# Approximate values from a learned model (not calculations)

When amorphous Si73Zr20Ca7 oxide is calculated with ML-r2SCAN with HSE06's shift (remark: a learned potential made the glass; this method failed a lab check), the predicted optical band gap (Tauc) is 5.98 eV.
When amorphous B47Mg29Al24 oxynitride with 20% N is calculated with ML-r2SCAN with HSE06's shift (remark: a learned potential made the glass; this method failed a lab check), the predicted optical band gap (Tauc) is 5.47 eV.
We ran ML-r2SCAN with HSE06's shift on a-Si0.83B0.17O0.92N0.66 (remark: a learned potential made the glass; this method failed a lab check) and found that its predicted optical band gap (Tauc) is 5.21 eV.
When a-Si0.81Zn0.19O0.57N0.82 is calculated with ML-r2SCAN with HSE06's shift (remark: a learned potential made the glass; this method failed a lab check), the predicted optical band gap (Tauc) is 4.31 eV.
When a-Se59Ge32Si9 is calculated with ML-r2SCAN with HSE06's shift (remark: a learned potential made the glass; this method failed a lab check), the predicted optical band gap (Tauc) is 1.42 eV.
We ran ML-r2SCAN with HSE06's shift on a-Y2O3-SiO2-B2O3 (38.8 mol% Y2O3 and 16.3 mol% B2O3, balance SiO2) (remark: a learned potential made the glass; this method failed a lab check) and found that its predicted optical band gap (Tauc) is 6.23 eV.
When amorphous Si65Sc25Ca10 oxide is calculated with ML-r2SCAN with HSE06's shift (remark: a learned potential made the glass; this method failed a lab check), the predicted optical band gap (Tauc) is 6.25 eV.
When a-Zr0.73La0.27O1.31N0.37 is calculated with ML-r2SCAN with HSE06's shift (remark: a learned potential made the glass; this method failed a lab check), the predicted optical band gap (Tauc) is 3.56 eV.
We ran ML-r2SCAN with HSE06's shift on a-HfO2-Al2O3-TiO2 (19.1 mol% TiO2 and 12.4 mol% Al2O3, balance HfO2) (remark: a learned potential made the glass; this method failed a lab check) and found that its predicted optical band gap (Tauc) is 4.31 eV.
When a-ZrO2-Nb2O5-La2O3 (17.1 mol% Nb2O5 and 9.5 mol% La2O3, balance ZrO2) is calculated with ML-r2SCAN with HSE06's shift (remark: a learned potential made the glass; this method failed a lab check), the predicted optical band gap (Tauc) is 4.51 eV.
We ran ML-r2SCAN with HSE06's shift on amorphous C90Y6Hf4 oxide (remark: a learned potential made the glass; this method failed a lab check) and found that its predicted optical band gap (Tauc) is 6.02 eV.
We ran ML-r2SCAN with HSE06's shift on amorphous In7S48Te45 (remark: a learned potential made the glass; this method failed a lab check) and found that its predicted optical band gap (Tauc) is 0.69 eV.
We ran ML-r2SCAN with HSE06's shift on a-Se46Te33As21 (remark: a learned potential made the glass; this method failed a lab check) and found that its predicted optical band gap (Tauc) is 0.95 eV.
We ran ML-r2SCAN with HSE06's shift on amorphous SnO2-doped Al2O3 (13.1 mol% SnO2) (remark: a learned potential made the glass; this method failed a lab check) and found that its predicted optical band gap (Tauc) is 4.56 eV.
When a-Ga2O3-ZnO (43.8 mol% ZnO, balance Ga2O3) is calculated with ML-r2SCAN with HSE06's shift (remark: a learned potential made the glass; this method failed a lab check), the predicted optical band gap (Tauc) is 3.00 eV.
We ran ML-r2SCAN with HSE06's shift on a-Te81Ge10Sb9 (remark: a learned potential made the glass; this method failed a lab check) and found that its predicted optical band gap (Tauc) is 0.53 eV.
We ran ML-r2SCAN with HSE06's shift on a-Se54Sb36Ti10 (remark: a learned potential made the glass; this method failed a lab check) and found that its predicted optical band gap (Tauc) is 1.23 eV.
When a-Hf0.5Ba0.42Al0.08O1.22N0.21 is calculated with ML-r2SCAN with HSE06's shift (remark: a learned potential made the glass; this method failed a lab check), the predicted optical band gap (Tauc) is 3.96 eV.
When amorphous Zn55Si45 oxide is calculated with ML-r2SCAN with HSE06's shift (remark: a learned potential made the glass; this method failed a lab check), the predicted optical band gap (Tauc) is 3.93 eV.
We ran ML-r2SCAN with HSE06's shift on a-W0.74Mg0.26O1.71N0.51 (remark: a learned potential made the glass; this method failed a lab check) and found that its predicted optical band gap (Tauc) is 3.53 eV.
When amorphous B73Mg14Nb13 oxide is calculated with ML-r2SCAN with HSE06's shift (remark: a learned potential made the glass; this method failed a lab check), the predicted optical band gap (Tauc) is 4.73 eV.
We ran ML-r2SCAN with HSE06's shift on amorphous As12B6Se82 (remark: a learned potential made the glass; this method failed a lab check) and found that its predicted optical band gap (Tauc) is 1.53 eV.
When a-Te32Ge31Sb21Se16 is calculated with ML-r2SCAN with HSE06's shift (remark: a learned potential made the glass; this method failed a lab check), the predicted optical band gap (Tauc) is 0.51 eV.
We ran ML-r2SCAN with HSE06's shift on a-Te93Si7 (remark: a learned potential made the glass; this method failed a lab check) and found that its predicted optical band gap (Tauc) is 0.56 eV.